Estimated by a model fitted to DFT

| formula | space group | system | functional | result |
|---|---|---|---|---|
| SiC | P63mc | vacancy-mediated Cu diffusion, 4H, on Si's site, paired with a vacancy of Si, charge -2 | ML-r2SCAN | migration barrier 3.11 eV |
| diamond cubic Si | Fd-3m | Sb substituting for Si and an extra Mn atom between lattice sites side by side | ML-predicted HSE06 | fixed-charge binding energy for Sb_Si(+1) + Mn_i(+1) → Sb_Si–Mn_i(+2) -0.22 eV |
| α-Al2O3 | - | C occupying one Al site as a nearest neighbour of one Sn atom in place of a host Al atom | estimated HSE06 | complex binding energy, C_Al(-3) + Sn_Al(-1) + e⁻ → C_Al–Sn_Al(-5) 1.89 eV |
| monoclinic HfO2 | - | interstitial H atom with P substituting for Hf as its nearest neighbour | estimated HSE06 | energy released by the reaction P_Hf(-3) + H_i(-1) → P_Hf–H_i(-4) 0.53 eV |